Neural-network predictions for real and hypothetical materials

* AgCdFeO3 (No. 8): ML-HSE electronic permittivity 4.79
* a-TeO2–Nb2O5–ZrO2 (62.5 mol% TeO2, 13.6 mol% Nb2O5, 23.9 mol% ZrO2): ML-r²SCAN (remark: a learned potential made the glass) static dielectric constant 21.4
* (110)-oriented Ac3YSc4 surface (No. 123): ML-r²SCAN surface energy 0.85 J/m²
* Eu5Pt2 (No. 15): ML-r²SCAN predicted band gap 0.00 eV
* (100)-oriented orthorhombic SmVO3 surface: ML-r2SCAN+U (remark: 4f levels left out) ionization potential 4.08 eV
* tetragonal ZrGeO4(001) on cubic CaSe(100): ML-r2SCAN+rVV10 with HSE06 band edges valence offset (film less substrate) -3.40 eV
* Ta2Si (No. 194), neutral Si vacancy defect (VSi), Si-rich growth conditions: ML-r²SCAN defect formation energy 3.29 eV
* SrCaCl4F16 (P422): ML-r2SCAN+rVV10 mean electron mass 3.3 electron masses
* BaAg5Cd (I-4m2), (110) surface: ML-r²SCAN adsorption energy of HCOO by r2SCAN -2.58 eV
* Pm-3m Fe4N(100) on R3c BaB2O4(11-20): ML-r2SCAN+rVV10 with HSE06 band edges (remark: this method failed a lab check) electron barrier 1.95 eV
* Mn14AlNi11Te42 (Fmm2): ML-HSE predicted band gap 0.00 eV
* CSbSe (No. 198), P-on-Se substitution (PSe), defect formation energy minimized over growth conditions: ML-r2SCAN with HSE06 band edges (remark: further charges may be stable) formation energy with Fermi level in mid gap 0.86 eV
* monolayer HfS2 on Ir(100): ML-r2SCAN+rVV10 with HSE06 band edges (remark: this method failed a lab check) electron barrier 0.67 eV
* Zr2N2Se (No. 194): ML-r²SCAN mean electron mass 0.40 electron masses
* Sc2BiIr2Cl6O3 (No. 139): ML-r2SCAN+rVV10 bulk modulus 67 GPa
* Ca(OH)2·H2O (No. 1): ML-r²SCAN static permittivity 7.5